Machine-learning estimates, not calculations

wurtzite AlN (space group P63mc), Mn on Al's site next to Sc on Al's site by ML-predicted HSE06 hybrid DFT -> binding energy (positive if they attract) (between neutral defects) 0.12 eV
GaAs (space group F-43m, no. 216), Ge interstitial migration, zinc-blende, q=+1 by ML-estimated r2SCAN meta-GGA -> migration barrier 0.86 eV
ZrO2 (space group P21/c, no. 14), N interstitial migration, monoclinic, q=+1 by estimated HSE06 hybrid DFT -> migration barrier 2.68 eV
diamond cubic Si, complex formed by an interstitial Mn atom and a substitutional Re atom by estimated HSE06 hybrid DFT -> binding energy (positive if they attract) (between neutral defects) 1.17 eV